Cu$_2$(OH)$_3$Br [P2$_1$/m], T = 300 K
functional: ML-r2SCAN+rVV10
median v$_g$ (heat carriers): 2.25 km s⁻¹

Ag$_2$HgSI$_2$ [Cmc2$_1$], T = 300 K
functional: ML-r2SCAN+rVV10
median v$_g$ (heat carriers): 1.005 km s⁻¹

Cu3P7 [P212121], at 300 K
functional: ML-DFT (r2SCAN)
median v$_g$ (heat carriers): 3.01 km s⁻¹

Ba$_2$CdAsP [P4$_2$/mcm], T = 300 K
functional: ML-r2SCAN+rVV10
median v$_g$ (heat carriers): 1.75 km s⁻¹

SrGe$_3$S$_4$ [Pm], T = 300 K
functional: ML-DFT (r2SCAN)
median v$_g$ (heat carriers): 2.03 km s⁻¹

C$_3$H$_{10}$CaCl$_2$N$_2$O$_4$ [P$\bar{1}$], T = 300 K
functional: ML-r2SCAN+rVV10
median v$_g$ (heat carriers): 2.30 km s⁻¹

Sr$_6$HoY(BO$_3$)$_6$ [R$\bar{3}$], T = 300 K
functional: ML-DFT (r2SCAN)
median v$_g$ (heat carriers): 2.64 km s⁻¹

Pb$_3$Sc$_2$F$_2$O$_5$ [I4/mmm], T = 300 K
functional: ML-DFT (r2SCAN)
median v$_g$ (heat carriers): 2.07 km s⁻¹

Li2YSbS4 [Imma], at 300 K
functional: ML-r2SCAN+rVV10
median v$_g$ (heat carriers): 2.56 km s⁻¹

zinc copper fluoride ZnCuF$_6$ [R$\bar{3}$], T = 300 K
functional: ML-r2SCAN+U
median v$_g$ (heat carriers): 2.92 km s⁻¹

Y$_6$Al$_2$SiSe$_{14}$ [P3], T = 300 K
functional: ML-DFT (r2SCAN)
median v$_g$ (heat carriers): 2.09 km s⁻¹

Ba2MnZrO6 [Fm-3m], at 300 K
functional: ML-r2SCAN+U
median v$_g$ (heat carriers): 3.45 km s⁻¹

BaPd2S3 [P41212], at 300 K
functional: ML-DFT (r2SCAN)
median v$_g$ (heat carriers): 1.66 km s⁻¹

CoFeSi$_2$O$_6$ [C2/c], T = 300 K
functional: ML-r2SCAN+U
median v$_g$ (heat carriers): 3.51 km s⁻¹

AlVSiBO$_6$ [P2$_1$/c], T = 300 K
functional: ML-r2SCAN+U
median v$_g$ (heat carriers): 5.14 km s⁻¹

ScCdO$_2$Cl [P2$_1$/m], T = 300 K
functional: ML-r2SCAN+rVV10
median v$_g$ (heat carriers): 2.56 km s⁻¹

ZnPdSO$_6$ [P2$_1$/c], T = 300 K
functional: ML-DFT (r2SCAN)
median v$_g$ (heat carriers): 2.96 km s⁻¹

Mn$_3$(AsO$_3$)$_2$ [Pnnm], T = 300 K
functional: ML-DFT (r2SCAN)
median v$_g$ (heat carriers): 2.44 km s⁻¹

Y2Al3Ga3B2O15 [P-1], at 300 K
functional: ML-DFT (r2SCAN)
median v$_g$ (heat carriers): 3.80 km s⁻¹

Bi$_7$ScGe$_8$Te$_{20}$ [P3m1], T = 300 K
functional: ML-r2SCAN+rVV10
median v$_g$ (heat carriers): 1.29 km s⁻¹

Rb3SmF6 [R-3], at 300 K
functional: ML-r2SCAN+rVV10
median v$_g$ (heat carriers): 1.65 km s⁻¹

lutetium iodide Lu$_2$I$_3$ [C2/m], T = 300 K
functional: ML-r2SCAN+rVV10
median v$_g$ (heat carriers): 1.35 km s⁻¹

gold indium selenide AuInSe$_2$ [Cc], T = 300 K
functional: ML-r2SCAN+rVV10
median v$_g$ (heat carriers): 1.22 km s⁻¹

SrTiGeO$_5$ [P2$_1$/c], T = 300 K
functional: ML-DFT (r2SCAN)
median v$_g$ (heat carriers): 2.99 km s⁻¹

pyrochlore Dy$_2$Tc$_2$O$_7$, T = 300 K
functional: ML-DFT (r2SCAN)
median v$_g$ (heat carriers): 3.24 km s⁻¹

Lu$_2$Be$_2$SiO$_7$ [P$\bar{4}$2$_1$m], T = 300 K
functional: ML-DFT (r2SCAN)
median v$_g$ (heat carriers): 3.28 km s⁻¹

Y2OSeF2 [P63/m], at 300 K
functional: ML-DFT (r2SCAN)
median v$_g$ (heat carriers): 2.80 km s⁻¹

yttrium cobalt oxide Y$_3$CoO$_6$ [Cmc2$_1$], T = 300 K
functional: ML-r2SCAN+U
median v$_g$ (heat carriers): 3.27 km s⁻¹

indium tin sulfide InSnS$_3$ [P$\bar{3}$1m], T = 300 K
functional: ML-r2SCAN+rVV10
median v$_g$ (heat carriers): 2.34 km s⁻¹

Mn3(PO4)2 [P21/c], at 300 K
functional: ML-r2SCAN+U
median v$_g$ (heat carriers): 2.57 km s⁻¹

Te$_3$Pb$_2$WO$_{10}$ [P$\bar{4}$m2], T = 300 K
functional: ML-DFT (r2SCAN)
median v$_g$ (heat carriers): 1.53 km s⁻¹

yttrium copper oxide Y$_2$CuO$_4$ [Pbca], T = 300 K
functional: ML-DFT (r2SCAN)
median v$_g$ (heat carriers): 3.14 km s⁻¹